formula & symmetry & method & shear modulus [GPa] \\
\hline
PtCu2Ag5 & P4/mmm & ML-DFT-r2SCAN & 39.3 \\
BaMg2Cl6 (barium magnesium chloride) & P-31m & ML-DFT-r2SCAN & 12.5 \\
TlBr3 & C2/m & ML-r²SCAN+rVV10 & 6.3 \\
Ag2Bi3 intermetallic & R-3m & ML-r²SCAN+rVV10 & 16.2 \\
TmCuAsO & P4/nmm & ML-DFT-r2SCAN & 36.8 \\
Re2TcI9 (rhenium technetium iodide) & P2_1/m & ML-DFT-r2SCAN & 5.3 \\
Cr6SiP2S3 & C2/m & ML-DFT-r2SCAN & 58 \\
Y3CuAu2 intermetallic & P-3m1 & ML-DFT-r2SCAN & 34.9 \\
Rb3NaTl3AgTe4 & Cm & ML-r²SCAN+rVV10 & 7.9 \\
LuBaGe (lutetium barium germanide) & F-43m & ML-DFT-r2SCAN & 15.9 \\
Ba3ZrCu6Au2 & R3m & ML-DFT-r2SCAN & 17.6 \\
Y5Ni6In11 intermetallic & Cmmm & ML-DFT-r2SCAN & 46.4 \\
CrCuAs & P-62m & ML-DFT-r2SCAN & 42.8 \\
SrCdSn intermetallic & P6_3mc & ML-r²SCAN+rVV10 & 31.3 \\
Pd3NiLa8 intermetallic & C2/m & ML-r²SCAN+rVV10 & 12.6 \\
NaUTiGa2Te2Pb & P1 & ML-r²SCAN+rVV10 & 25.0 \\
AgHfTi2S6 & P312 & ML-DFT-r2SCAN & 25.3 \\
Pa2OF8 & C2/m & ML-DFT-r2SCAN & 31.7 \\
PdPtSe4 & P-1 & ML-DFT-r2SCAN & 19.8 \\
Ca8Cu3Sc4N5 (calcium copper scandium nitride) & Immm & ML-DFT-r2SCAN & 35.6 \\
C8H6O6Pb & P-1 & ML-r²SCAN+rVV10 & 12.5 \\
LaBeAlIr3 & P4/mmm & ML-DFT-r2SCAN & 71 \\
Ti3NbAl3 intermetallic & P6_3/m & ML-DFT-r2SCAN & 70 \\
MgCu9Sn2 & P-4m2 & ML-DFT-r2SCAN & 43.0 \\